## monoclinic TlSr$_{17}$ (C2/m)
ML-r²SCAN results
formation energy: 0.0 eV/atom